Estimates for ideal, clean interfaces

According to estimated r2SCAN+rVV10, P4/nmm InBi(001) on I4/mcm CuAl2(101) has an interface separation energy of 0.81 J m-2.
According to estimated r2SCAN+rVV10, Im-3m K (110) grown on Pm-3n Nb<sub>3</sub>Sn (111) has an interface separation energy of 0.89 J m-2.
At the estimated r2SCAN+rVV10 level, I4<sub>1</sub>/amd Sn (101) grown on P4/mbm Mo<sub>3</sub>B<sub>2</sub> (110) shows an interface separation energy of 3.18 J m-2.
According to estimated r2SCAN+rVV10, P6<sub>3</sub>/mmc Tb (0001) grown on Fm-3m TbTe (100) has an interface separation energy of 1.31 J m-2.
According to estimated r2SCAN+rVV10, Nb-ended Nb<sub>2</sub>AlC (0001) with an Ir (001) overlayer (remark: this method has passed no lab check, and failed one on pairs that react) has a work of interfacial separation per unit area of 7.04 J m-2.
At the estimated r2SCAN+rVV10 level, P6<sub>3</sub>/mmc NiAs (10-10) grown on Pnma Nb<sub>2</sub>C (100) shows an interface separation energy of 3.6 J m-2.
According to estimated r2SCAN+rVV10, Fm-3m Co (111) grown on Pm-3m FeRh (110) has an interface separation energy of 4.78 J m-2.
At the estimated r2SCAN+rVV10 level, Fdd2 Ba<sub>3</sub>P<sub>4</sub> (010) grown on Pnma CaH<sub>2</sub> (001) shows an interface separation energy of 0.67 J m-2.
According to estimated r2SCAN+rVV10, P2<sub>1</sub>3 RhSi (110) grown on Cmcm AgCuS (010) (remark: this method failed a lab check: work of separation) has an interface separation energy of 1.63 J m-2.
At the estimated r2SCAN+rVV10 level, I4/mmm MoSi<sub>2</sub> (001) grown on P6<sub>3</sub>/mmc Er (0001) shows an interface separation energy of 3.93 J m-2.
According to estimated r2SCAN+rVV10, Fm-3m Ir2P(110) on F-43m AlAs(100) (remark: this method failed a lab check: work of separation) has an interface separation energy of 2.77 J m-2.
According to estimated r2SCAN+rVV10, Cmc2<sub>1</sub> WP<sub>2</sub> (021) grown on Fm-3m Mg<sub>2</sub>Si (111) (remark: this method failed a lab check: work of separation) has an interface separation energy of 1.19 J m-2.